Ni4O19Te5 in Amm2, No. 38 was studied in ML-r2SCAN+U+rVV10, where its magnetic moment per atom equals 0.001 μ_B/atom.

As3Na6Y in P-1, No. 2 was studied in ML-r2SCANh, where its magnetic moment per atom equals 0.000 μ_B/atom.